# Surrogate-model predictions for real and hypothetical materials

ML-r2SCAN+rVV10 shifted to the HSE06 gap run on Cl2Cs2F4Nb (I4/mmm) finished: direct absorption onset at α = 10 μm⁻¹ = 6.2 eV
ML-r2SCAN+rVV10 shifted to the HSE06 gap run on RbGdMgO3 (Cmcm) finished: direct absorption onset at α = 10 μm⁻¹ = 6.0 eV
ML-r2SCAN shifted to the HSE06 gap run on vanadyl phosphate (Pnma) finished: direct absorption onset at α = 10 μm⁻¹ = 3.7 eV
ML-r2SCAN shifted to the HSE06 gap run on O2Rb2Se (I4/mmm) finished: direct absorption onset at α = 10 μm⁻¹ = 4.4 eV
ML-r2SCAN shifted to the HSE06 gap run on Ga2O8Sr3Ti (P-3m1) finished: direct absorption onset at α = 10 μm⁻¹ = 4.7 eV
ML-r2SCAN+rVV10 shifted to the HSE06 gap run on Bi2Se2Te (Immm) finished: direct absorption onset at α = 10 μm⁻¹ = 1.3 eV
ML-r2SCAN+U+rVV10 shifted to the HSE06 gap run on Cl6CoKTb (Pm) finished: direct absorption onset at α = 10 μm⁻¹ = 5.4 eV
ML-r2SCAN shifted to the HSE06 gap run on AgF6InK (P-1) finished: direct absorption onset at α = 10 μm⁻¹ = 3.8 eV
ML-r2SCAN+U shifted to the HSE06 gap run on monoclinic CoLi2O8S2 finished: direct absorption onset at α = 10 μm⁻¹ = 6.6 eV
ML-r2SCAN+rVV10 shifted to the HSE06 gap run on NaAgCaBr4 (Imma) finished: direct absorption onset at α = 10 μm⁻¹ = 5.3 eV
ML-r2SCAN+U shifted to the HSE06 gap run on BaCoFO4P (P212121) finished: direct absorption onset at α = 10 μm⁻¹ = 6.4 eV
ML-r2SCAN shifted to the HSE06 gap run on strontium sulfate (I41/amd) finished: direct absorption onset at α = 10 μm⁻¹ = 9.0 eV
ML-r2SCAN shifted to the HSE06 gap run on MgNb3O9 (C2/c) finished: direct absorption onset at α = 10 μm⁻¹ = 1.7 eV
ML-r2SCAN+rVV10 shifted to the HSE06 gap run on Na3La2PuS6 (C2/m) finished: direct absorption onset at α = 10 μm⁻¹ = 4.4 eV
ML-r2SCAN shifted to the HSE06 gap run on YPa3N6 (Ia-3) finished: direct absorption onset at α = 10 μm⁻¹ = 3.3 eV
ML-r2SCAN shifted to the HSE06 gap run on InSb2O4Cl (P4/mmm) finished: direct absorption onset at α = 10 μm⁻¹ = 4.0 eV
ML-r2SCAN shifted to the HSE06 gap run on Cr2Cs3In3O24Ti4 (Pc) finished: direct absorption onset at α = 10 μm⁻¹ = 3.6 eV
ML-r2SCAN+U shifted to the HSE06 gap run on Mn6O23Ra12 (P-1) finished: direct absorption onset at α = 10 μm⁻¹ = 3.2 eV
ML-r2SCAN shifted to the HSE06 gap run on B3Ge3Mg3P7 (Amm2) finished: direct absorption onset at α = 10 μm⁻¹ = 2.6 eV
ML-r2SCAN shifted to the HSE06 gap run on LaNaO2 (P63/mmc) finished: direct absorption onset at α = 10 μm⁻¹ = 5.7 eV
ML-r2SCAN shifted to the HSE06 gap run on BaCs4O12U3 (Im-3m) finished: direct absorption onset at α = 10 μm⁻¹ = 4.3 eV
ML-r2SCAN+U shifted to the HSE06 gap run on FeMg2O8V3 (R-3m) finished: direct absorption onset at α = 10 μm⁻¹ = 2.3 eV
ML-r2SCAN+rVV10 shifted to the HSE06 gap run on Pd2RbTe3 (R-3m) finished: direct absorption onset at α = 10 μm⁻¹ = 1.2 eV
ML-r2SCAN+rVV10 shifted to the HSE06 gap run on MgSnTe2 (R3m) finished: direct absorption onset at α = 10 μm⁻¹ = 2.1 eV
ML-r2SCAN shifted to the HSE06 gap run on Na2PS (P-6m2) finished: direct absorption onset at α = 10 μm⁻¹ = 3.0 eV
ML-r2SCAN shifted to the HSE06 gap run on KLiO3Pb (C2/c) finished: direct absorption onset at α = 10 μm⁻¹ = 3.4 eV
ML-r2SCAN shifted to the HSE06 gap run on CdO4Sn3 (P-62c) finished: direct absorption onset at α = 10 μm⁻¹ = 2.9 eV
ML-r2SCAN+rVV10 shifted to the HSE06 gap run on Ac3Cd2HgS12Sb3 (Aea2) finished: direct absorption onset at α = 10 μm⁻¹ = 3.1 eV
ML-r2SCAN shifted to the HSE06 gap+SOC run on HfNa2S6Sc2 (C2/m) finished: direct absorption onset at α = 10 μm⁻¹ = 3.3 eV
ML-r2SCAN+rVV10 shifted to the HSE06 gap run on Br22GePb10 (P3m1) finished: direct absorption onset at α = 10 μm⁻¹ = 4.0 eV
ML-r2SCAN+rVV10 shifted to the HSE06 gap run on Cu3S10Si6Te (Cmm2) finished: direct absorption onset at α = 10 μm⁻¹ = 2.9 eV
ML-r2SCAN shifted to the HSE06 gap+SOC run on PmMg3In3Cl12 (Pnma) finished: direct absorption onset at α = 10 μm⁻¹ = 4.4 eV